Properties predicted by machine learning for possibly hypothetical materials:

We ran ML-r2SCAN+rVV10 on a dilute substitutional F dopant (FC) in C [P6_3/mmc, No. 194] and found that its solution energy relative to the elemental solute is 4.6 eV.
We ran ML-r2SCAN+rVV10 on Ba4In2Se5 [R-3m, No. 166] and found that its direction-averaged phonon thermal conductivity of the isotopically pure crystal at room temperature from the Boltzmann transport equation with r2SCAN is 1.5 W/(m K).
We ran ML-r2SCAN, without spin-orbit coupling, over all directions on SnTe3O8 [Ia-3, No. 206] and found that its me* is 1.2 m₀.
When the (100) surface of Ti3V2O9 [C2/c] (from the bulk band edges) is calculated with ML-r2SCAN+U, the ionisation energy is 5.7 eV.
When Fm-3m TiN(100) on Fddd Ag2SO4(011), fit 2 is calculated with ML-r2SCAN+rVV10 with HSE06 band edges (remark: this method failed a lab check), the n-type SBH is 0.4 eV.
We ran ML-HSE06 hybrid DFT on AgAl2AsSe2 [I-4m2, No. 119] and found that its formation energy per atom is -0.7 eV/atom.
When the interface of In0.25Ga0.75Sb with In0.4375Al0.3125Ga0.25As, strained to InAs (001) is calculated with ML-HSE06 + SOC (remark: this method failed a lab check), the hole barrier from In0.25Ga0.75Sb into In0.4375Al0.3125Ga0.25As is 0.7 eV.
When a Mg8Sn4Bi(100) slab [Pm-3m, No. 221] is calculated with ML-r2SCAN meta-GGA, the E_surf is 0.5 J/m2.
We ran ML-r2SCAN meta-GGA on the interface between Sr5Si3 and GaN(000-1) and found that its areal energy density of the interface is 0.8 J/m2.
When a Ca substitutional on S (CaS) in WS2 [P6_3/mmc, No. 194] (optimal growth conditions for forming the defect) is calculated with ML-r2SCAN+rVV10 with HSE06 band edges (remark: further charges may be stable), the formation energy ΔEf with the Fermi level at the center of the bandgap is 3.8 eV.
When Ag0.15As0.44Se0.41 glass is calculated with ML-r2SCAN with HSE06's shift (remark: a learned potential made the glass; this method failed a lab check), the estimated Tauc optical gap is 0.8 eV.
We ran ML-r2SCAN with HSE06 band edges on a Mg substitutional on Zn (MgZn) in Zn5In2S8 [P2, No. 3] (optimal growth conditions for forming the defect) (remark: further charges may be stable) and found that its formation energy ΔEf with the Fermi level at the center of the bandgap is 0.1 eV.
We ran ML-HSE06 + SOC on Zn0.4375Mg0.5625S0.6875Te0.3125/ZnS0.625Te0.375 on GaAs(110) (remark: this method failed a lab check) and found that its electron barrier from Zn0.4375Mg0.5625S0.6875Te0.3125 into ZnS0.625Te0.375 is -0.2 eV.
We ran ML-r2SCAN+rVV10 on Sn0.4Ge0.3Zn0.3O1.7 glass (remark: a learned potential made the glass) and found that its E is 100 GPa.
We ran ML-r2SCAN meta-GGA on HfPd2In3 [P-31c, No. 163] and found that its ρ(300 K) is 31 uOhm cm.
We ran an ML model of a dielectric-dependent hybrid + SOC on the interface of LaAl0.25In0.75O3 with LaAl0.25Sc0.75O3, strained to BiAl0.25Sc0.75O3 (001) (remark: this method failed a lab check) and found that its hole barrier from LaAl0.25In0.75O3 into LaAl0.25Sc0.75O3 is 0.2 eV.
We ran ML-r2SCAN+rVV10 with HSE06 band edges on monoclinic NbSb2(10-1) on an orthorhombic CuSbS2(001) substrate (remark: this method failed a lab check) and found that its n-type SBH is 0.7 eV.
We ran ML-r2SCAN meta-GGA on a neutral O-site vacancy (VO) in Y2Be2ZrO7 [P-42_1m, No. 113] (oxygen chemical potential at its upper limit) and found that its formation energy E_f is 6.7 eV.
We ran ML-r2SCAN+rVV10 on CuZn(110) on ZrO2(100) (polar orthorhombic hafnia structure) (remark: this method failed a lab check) and found that its W_sep is 0.9 J/m2.
We ran ML-HSE06 hybrid DFT on BaCa3ZnSe5 [P-1] and found that its electronic contribution to the dielectric constant is 5.2.
When trigonal HfS2(0001) with a hexagonal CdS(10-10) overlayer is calculated with ML-r2SCAN+rVV10 with HSE06 band edges, the hole barrier from CdS into HfS2 is 0.5 eV.
We ran ML-r2SCAN+rVV10, without spin-orbit coupling, averaged at 300 K, over all directions on CaMnCd3Hg3Te8 [Pca21] and found that its direction-averaged hole mass is 1.0 m₀.
When CsMg2InTe4 [I-42m, No. 121] (at a temperature of 300 K) is calculated with ML-r2SCAN+rVV10, the lattice thermal conductivity κl in the absence of isotopic disorder is 1.6 W/(m K).
When a Li3TaTe4(001) slab [I-42m, No. 121] is calculated with ML-r2SCAN+rVV10, the E_surf is 0.3 J/m2.
We ran ML-HSE06 hybrid DFT on AgZnAlSe3 [P1, No. 1] and found that its estimated bandgap is 2.3 eV.
We ran ML-r2SCAN+U, with HSE06's ε∞ on SrCuSi2O6 [C2/c, No. 15] and found that its static k value is 8.
When interstitial Y in Y2In2Te3Se3 [C2/m] (in the growth that favours it most) is calculated with ML-r2SCAN+rVV10 with HSE06 band edges (remark: further charges may be stable), the formation energy ΔEf with the Fermi level at the center of the bandgap is 1.1 eV.
We ran ML-r2SCAN meta-GGA on the a-HfO2–largely disordered OsTi interface, with 7 O/nm² at the interface (remark: a learned potential made the glass) and found that its W_sep (unrelaxed) is 3.9 J/m2.
We ran ML-HSE06 hybrid DFT on Cd2Nb2O7 [Ima2] and found that its estimated bandgap is 3.6 eV.
When a GdIrSb(011) slab [Pnma, No. 62] is calculated with ML-RPBE, the DFT-RPBE CO adsorption energy is -1.9 eV.
When I4/mcm W5Si3(110) on Fd-3m LaMg2(100) is calculated with ML-r2SCAN+rVV10 (remark: this method failed a lab check), the W_sep is 2.9 J/m2.
When Zn6Mo3O12(SO6) [R3, No. 146] is calculated with ML-HSE06 hybrid DFT, the estimated bandgap is 5.0 eV.